Estimates, from a fitted model

# ML-estimated highest zone-centre phonon frequency [cm⁻¹]
CoO8Rb3 | 954
EuInN2 [P4/mmm] | 502
hexagonal Ge3Hf5Si [P63/mcm, hexagonal] | 353
Cs2F5Fe | 558
GaH17KN7 | 3603
NiSbSi3 | 404
Zn0.99Sn0.01Te | 183
I19Pr3Zn6 | 197
tetragonal Ba2O6TaV [I4/mmm, tetragonal] | 764
CsSmTe2 | 140
LaAl3(BO3)4 | 1367
AsC2Co3FeO11 | 1424
N2Rb2Rh | 1026
Co1.65Ni1.35As2O8 | 897
F6FePb | 569
Ag4TlZn3 | 163
As4Ca4Ge | 298
ClOSe2 | 726
B2O15Sn3Zn6 | 1154
LiN2Nb | 715
DyLi2Ge2 | 385
Ag3Cl6Ho | 266
monoclinic CeO6Se2 [P21/c, monoclinic] | 908
tetragonal H2Zn [P42/mnm, tetragonal] | 1821